Estimates, from a fitted model

ML-estimated heat of formation [eV/atom]
YLiS2 = -2.12
Y2BaO4 = -3.68
Hg4Er3Te4Cl3O17 = -1.71
Fe3Rh = -0.08
AlY3Cs6C3O15 = -2.61
NbCu = 0.01
Tl2ErCl5 = -1.83
CdTeO4 = -1.27
Ge3Os = -0.10
AgCs2Br3 = -1.58
Mn2CsBr5 = -1.45
ScInC8Cl4O9 = -1.12
As3Se5 = -0.16
BiSr2SbO6 = -2.28
Ag0.552Cu0.368Ni2.07S4 = -0.37
Er4TiS4O4 = -3.03
Si2Pt = -0.44
Rb0.5K0.5F = -2.91
In3Na3KH13 = -0.08
In1.96Sn0.04O3.026 = -1.90
K0.37Na0.63F [Fm-3m] = -2.97
Ti0.72Sc2.28N1.29 [R-3m] = -1.40
Pt2Rh = 0.01
PdBa4O6 [R-3c] = -2.39
RuAs2O7 = -1.31
Ga3Be2K5H18 = -0.22
AlHPdO4 = -1.74
B2ZnO4 = -2.52
DyNaAsF9 = -3.12
CeYS2 = -2.29
Li3ScO3 = -2.80
Bi3La5 = -0.97